1. InGeAsS (P3m1): ML-HSE06 hybrid DFT high-frequency relative permittivity 8.8